In place of calculations or measurements, all entries below give a machine-learned model's estimate of what the named method would yield. Some random noise has been added.

In the ML-predicted HSE06 description of the B_i defect added to a complex of one vacancy and four Bi on adjoining lattice sites in silicon, the interstitial binding energy (relative to the existing neutral cluster and a distant neutral interstitial, positive if bound) is 2.47 eV.
For the relaxed separation energy per unit area of Sb(0001) bonded to Sc2O3(110) (bixbyite structure) with H at 7.3 atoms per nm² in between (remark: not checked against measurements), ML-predicted r2SCAN yields 0.09 J/m².
Note that the ML-predicted r2SCAN dopant segregation energy for interstitial W at the plane of contact between TiAl3 and Si(001) (remark: an idealized interface) is -2.4 eV.
Going by ML-predicted r2SCAN, the bulk-to-interface segregation energy for substitutional As at the boundary between Si(111) and a film of Ti5Sn3 (remark: an idealized interface) should be -1.43 eV.
When the Bi(0001)/anti-rutile-type Ti2N(111) interface with H at a coverage of 0.38 ML (remark: this method has passed no lab check, and failed one on pairs that react) is treated with ML-predicted r2SCAN+rVV10, the relaxed separation energy per unit area is about 0.7 J/m².
If ML-predicted HSE06 is used for the first-neighbour pair formed by a single Zn interstitial and the F_i defect in CdTe (F-43m), the resulting association energy (energy released on pairing, with all species neutral) is 1.57 eV.
The ML-predicted HSE06 functional places the pair stabilization energy (energy saved by combining two neutral defects into a neutral complex) for a defect pair in zinc-blende ZnS with Se substituting for S next to interstitial Zr at 1.1 eV.
Note on an extra Cr atom between lattice sites added to a vacancy whose nearest neighbours include four Al in Ge (Fd-3m): interstitial binding energy (relative to the existing neutral cluster and a distant neutral interstitial, positive if bound) with ML-predicted HSE06 is 2.75 eV.
The table lists the ML-predicted r2SCAN work of separation (relaxed, with the impurity staying on whichever surface gives the lower energy) for Ru(0001) on B-ended ScB2(11-21) (aluminium diboride structure) with B impurities at 1.0e15 cm⁻² where the two meet (remark: not checked against measurements) as 3.7 J/m2.
ML-predicted r2SCAN puts the relaxed work of separation (impurity left on the energetically preferred surface) for the Rh(111)/Ga2O3(010) (β-gallia structure) interface with C at 1/2 monolayer coverage (remark: not checked against measurements) at about 1.34 J/m².
ML-predicted HSE06 | a single Sb atom replacing Se adjacent to the Na-on-Mo substitution in monolayer MoSe2 | neutral-pair binding energy (positive when the pair is more stable than its separate neutral parts) | 1.0 eV
If ML-predicted r2SCAN+rVV10 is used for Pb(001) deposited over Cl at 8.1 atoms per nm² on TaSi2(10-11) (C40 structure) (remark: this method has passed no lab check, and failed one on pairs that react), the resulting relaxed work of separation is about 0.7 J/m2.
